Estimated by a model fitted to DFT

[ML-predicted r2SCAN+rVV10] Zr₂Si (001)/LaTe (100) stack: work per unit area to separate the interface into two free surfaces = 1.8 J m-2
[ML-predicted r2SCAN+rVV10] V₃B₄ (001)/Cr (110) stack: work per unit area to separate the interface into two free surfaces = 4.6 J m-2
[ML-predicted r2SCAN+rVV10] P-3m1 ZrTe2(0001) on Fm-3m SrTe(100) (remark: this method failed a lab check: work of separation): work per unit area to separate the interface into two free surfaces = 0.3 J m-2
[ML-predicted r2SCAN+rVV10] ThN (111)/Co₂Al₉ (101) stack: work per unit area to separate the interface into two free surfaces = 3.3 J m-2
[ML-predicted r2SCAN+rVV10] Mg (0001)/PbF₂ (110) stack (remark: this method failed a lab check: a work of adhesion's change between two substrates): reversible work per unit area to separate the interface into two free surfaces = 0.8 J m-2
[ML-predicted r2SCAN+rVV10] LaRu₂ (111)/PrHg (110) stack: work per unit area to separate the interface into two free surfaces = 2.4 J m-2
[ML-predicted r2SCAN+rVV10] PdCu₃ (110)/LiPd (0001) stack: work per unit area to separate the interface into two free surfaces = 2.8 J m-2
[ML-predicted r2SCAN+rVV10] Au (110)/Hf₂S (0001) stack: work per unit area to separate the interface into two free surfaces = 4.1 J m-2
[ML-predicted r2SCAN+rVV10] MoSi₂ (001)/PdHg (101) stack: work per unit area to separate the interface into two free surfaces = 2.6 J m-2
[ML-predicted r2SCAN+rVV10] LaS (100)/OsP₂ (101) stack (remark: this method failed a lab check: work of separation): work per unit area to separate the interface into two free surfaces = 2.3 J m-2
[ML-predicted r2SCAN+rVV10] Na (100)/TaRu (101) stack: work per unit area to separate the interface into two free surfaces = 1.4 J m-2
[ML-predicted r2SCAN+rVV10] CuAl₂ (101)/YSb (100) stack: work per unit area to separate the interface into two free surfaces = 1.2 J m-2
[ML-predicted r2SCAN+rVV10] Cu (110)/Ca₄As₂O (001) stack (remark: this method failed a lab check: work of separation): work per unit area to separate the interface into two free surfaces = 1.5 J m-2
[ML-predicted r2SCAN+rVV10] SrSe (100)/As₂S₃ (010) stack: work per unit area to separate the interface into two free surfaces = 0.4 J m-2
[ML-predicted r2SCAN+rVV10] CoPt (100)/CoSn₂ (101) stack: work per unit area to separate the interface into two free surfaces = 3 J m-2
[ML-predicted r2SCAN+rVV10] Os (0001)/TlInTe₂ (100) stack (remark: this method failed a lab check: work of separation): work per unit area to separate the interface into two free surfaces = 1.9 J m-2
[ML-predicted r2SCAN+rVV10] Y₂Si₂O₇ (110)/NdAlO₃ (101̄4) stack: work per unit area to separate the interface into two free surfaces = 1.9 J m-2
[ML-predicted r2SCAN+rVV10] PtSn (101̄0)/Cu₃NbSe₄ (110) stack (remark: this method failed a lab check: work of separation): work per unit area to separate the interface into two free surfaces = 1 J m-2
[ML-predicted r2SCAN+rVV10] P4/mmm MnPd(001) on I41/amd Sn(100): work per unit area to separate the interface into two free surfaces = 2.7 J m-2
[ML-predicted r2SCAN+rVV10] Ga (100)/GaP (111)A stack (remark: this method failed a lab check: work of separation): work per unit area to separate the interface into two free surfaces = 1.3 J m-2
[ML-predicted r2SCAN+rVV10] VN (100)/CrB (111) stack: work per unit area to separate the interface into two free surfaces = 2.1 J m-2
[ML-predicted r2SCAN+rVV10] Al (111)/Zr₉S₂ (101) stack: work per unit area to separate the interface into two free surfaces = 3.1 J m-2
[ML-predicted r2SCAN+rVV10] Ni₃S₂ (101̄1)/CoAl (111) stack: work per unit area to separate the interface into two free surfaces = 2.9 J m-2
[ML-predicted r2SCAN+rVV10] rhombohedral Al₂O₃ (112̄3)/BaGeF₆ (101̄0) stack: work per unit area to separate the interface into two free surfaces = 0.8 J m-2
[ML-predicted r2SCAN+rVV10] GaP (110)/AlInP₂ (100) [zincblende (110)] stack: work per unit area to separate the interface into two free surfaces = 2.1 J m-2
[ML-predicted r2SCAN+rVV10] Cr₅B₃ (001)/CoAl (100) stack: work per unit area to separate the interface into two free surfaces = 6.6 J m-2
[ML-predicted r2SCAN+rVV10] HfSe₂ (0001)/TaBO₄ (100) stack: work per unit area to separate the interface into two free surfaces = 0.3 J m-2
[ML-predicted r2SCAN+rVV10] BaZrO₃ (110)/tetragonal ZrO₂ (100) stack: work per unit area to separate the interface into two free surfaces = 1.6 J m-2
[ML-predicted r2SCAN+rVV10] P63/mmc Co(10-10) on P6422 TaSi2(10-11): work per unit area to separate the interface into two free surfaces = 4.3 J m-2
[ML-predicted r2SCAN+rVV10] Nb₃Au (100)/Cs₂PbCl₆ (100) stack (remark: this method failed a lab check: work of separation): work per unit area to separate the interface into two free surfaces = 2.1 J m-2
[ML-predicted r2SCAN+rVV10] P43212 ZnP2(001) on P-421m BaS3(001): work per unit area to separate the interface into two free surfaces = 0.7 J m-2
[ML-predicted r2SCAN+rVV10] Pnma Ir3Si4(100) on P4/mbm V3B2(100): work per unit area to separate the interface into two free surfaces = 4.4 J m-2